To the reader: each result here is what a machine-learned model estimates the named functional would give, not a calculation or measurement. Some random noise has been added.

Here the interstitial trapping energy for an interstitial Cl atom held at a vacant site bordered by four In in substitutional positions in silicon (remark: all defects neutral) is given by estimated HSE06 as 3.85 eV.
[estimated HSE06] The neutral-interstitial binding energy for a single SeV defect in diamond cubic Si (Fd3̄m, no. 227) with interstitial H attached is 2.5 eV.
For the E$_b$ for neutral defects (isolated defects minus complex) of the Ru$_{\mathrm{Si}}$-Cr$_{\mathrm{i}}$ complex in silicon-I, estimated HSE06 yields 1.6 eV.
Here the binding energy (positive if they attract) (between neutral defects) for tantalum in an interstitial position neighboring a substitutional selenium impurity in silicon-I is given by estimated HSE06 as 1.00 eV.
Next is a dopant-vacancy complex of composition Sn3V in diamond-cubic Ge (Fd-3m) with the Fe interstitial attached, where estimated HSE06 puts the interstitial binding energy (relative to the existing neutral cluster and a distant neutral interstitial, positive if bound) at 2.3 eV.
Next is the sodium-iron pair (Naᵢ–Feᵢ) in zinc-blende SiGe (ordered mixed crystal), where estimated HSE06 puts the binding energy of the complex (> 0 is attractive) for neutral defects at 1.1 eV.
The estimated HSE06 data give the binding energy (neutral pair from neutral constituents, positive = bound) for scandium in an interstitial position next to germanium-site nickel (Sc_{i}–Ni_{Ge}) in zinc-blende SiGe (F-43m, modeled as an ordered alloy) as 2.34 eV.
Next is Hf at an interstitial site held at a single Al3V defect in diamond cubic Si (remark: all defects neutral), where estimated HSE06 puts the binding energy of the added interstitial at 1.89 eV.
When the Y-N pair (Y_Ge–N_i) in Ge is treated with estimated HSE06, the binding energy (positive if they attract) (between neutral defects) is 2.54 eV.
In the estimated HSE06 description of the Ru_i defect added to a vacancy with four B on neighbouring lattice sites in α-germanium, the attachment energy (one extra neutral interstitial joining a neutral cluster, positive if bound) is 4.1 eV.
According to estimated HSE06, the interstitial-to-cluster binding energy for the complex formed when Cl at an interstitial site joins a vacant site bordered by four Se in substitutional positions in Ge (remark: all defects neutral) equals 1.53 eV.
